## Cd$_{2}$SrAs$_{2}$ (space group P$\bar{3}$m1)
ML-r2SCAN+rVV10 results
mean electron effective mass: 0.083 electron masses

## Ga$_{2}$Sr$_{3}$Ge$_{3}$O$_{12}$ (space group Ia$\bar{3}$d)
ML-r2SCAN+U results
mean electron effective mass: 0.34 electron masses

## Co$_{3}$Zn$_{3}$CaCs$_{2}$S$_{8}$ (space group P$\bar{1}$)
ML-DFT (r2SCAN) results
mean electron effective mass: 10.1 electron masses

## Ba3P4 (space group Pbcm)
ML-r2SCAN+rVV10 results
mean electron effective mass: 0.82 electron masses